ML estimates (not simulated directly).

Mg₃₀CrPO₃₂ (P4/mmm, No. 123) / ML-r²SCAN+U / spacing between the uppermost valence band and the next one of like spin 0.74 eV